Surrogate-model predictions

ZrSiO4 (space group I41/amd), interstitial Zn diffusion, zircon-type, charge +2 by ML-estimated r2SCAN → rate-limiting migration barrier 0.07 eV
GeO2 (space group P3121), iron migration by the interstitial mechanism, α-quartz, charge +1 by estimated HSE06 → hopping barrier for long-range diffusion 0.19 eV
MoS2 (space group P63/mmc), H interstitial in charge state +1, bulk 2H by ML-r2SCAN → hopping barrier for long-range diffusion 0.37 eV
ZrO2 (space group P42/nmc), substitutional Cl on the O sublattice diffusing with a O vacancy in the +1 charge state, tetragonal by ML-predicted r2SCAN → diffusion barrier 2.55 eV
SiC (space group P63mc), Cr_Si–V_Si pair with charge -2, 4H by surrogate r2SCAN → migration barrier 3.66 eV
zinc-blende ZnTe, mobile interstitial Pd carrying total charge +1 by ML-predicted r2SCAN → migration enthalpy 0.27 eV
AlAs (space group F-43m), C_As with a neighbouring V_As carrying total charge -2, zinc-blende by estimated HSE06 → energy barrier for diffusion (excluding formation) 2.61 eV
ZnS (space group F-43m), Br migration by the vacancy mechanism, zinc-blende, on S's site, paired with a vacancy of S, charge +3 by ML-estimated HSE06 → energy barrier for diffusion (excluding formation) 1.61 eV
CdTe (space group F-43m), mobile interstitial Pt in charge state +2, zinc-blende by surrogate r2SCAN → diffusion barrier 0.69 eV
LiTaO3, Pt on interstitial sites with charge +2, rhombohedral by surrogate r2SCAN → rate-limiting migration barrier 1.95 eV
HfSiO4 (space group I41/amd), Mo migration by the interstitial mechanism, zircon-type, charge +4 by surrogate r2SCAN → rate-limiting migration barrier 1.12 eV
ZnSe (space group F-43m), Ta in interstitial configuration, q = 0, zinc-blende by estimated r2SCAN → migration enthalpy 1.21 eV
BeO (space group P63mc), vacancy-mediated gallium diffusion, wurtzite, on Be's site, paired with a vacancy of Be, charge -1 by estimated HSE06 → activation energy for migration 2 eV
GaP (space group F-43m), C migration by the vacancy mechanism, zinc-blende, on P's site, paired with a vacancy of P, charge 0 by estimated r2SCAN → energy barrier for diffusion (excluding formation) 2.65 eV
TiO2 (space group I41/amd), interstitial arsenic diffusion, anatase, charge +3 by ML-estimated HSE06 → energy barrier for diffusion (excluding formation) 1.49 eV
BAs (space group F-43m), vacancy-mediated lithium diffusion, zinc-blende, on B's site, paired with a vacancy of B, charge +1 by ML-HSE06 → diffusion barrier 3.28 eV
Rh (space group Fm-3m), Bi_Rh + V_Rh complex, fcc by surrogate r2SCAN → rate-limiting migration barrier 2.08 eV
TiSi2 (space group Fddd), Mg migration by the vacancy mechanism, C54, on Si's site, paired with a vacancy of Si by ML-estimated r2SCAN → migration barrier 1.14 eV
Al2O3 (space group R-3c), interstitial C diffusion, corundum, charge +2 by ML-r2SCAN → migration barrier 2.96 eV
polar orthorhombic HfO2, substitutional As on the O sublattice diffusing with a O vacancy carrying total charge -1 by ML-estimated r2SCAN → energy barrier for diffusion (excluding formation) 3.02 eV
C (space group Fd-3m), Cr on interstitial sites in charge state +3, diamond-cubic by ML-predicted r2SCAN → energy barrier for diffusion (excluding formation) 2.45 eV
garnet Y3Al5O12 (space group Ia-3d), interstitial vanadium diffusion, q = 0 by ML-estimated r2SCAN meta-GGA → migration barrier 0.94 eV
YOF, +5 state of the Ta interstitial, rhombohedral by ML-estimated HSE06 → activation energy for migration 2.73 eV
Sc2O3, S substituting O and migrating via a O vacancy with charge 0, bixbyite by surrogate r2SCAN → hopping barrier for long-range diffusion 2.84 eV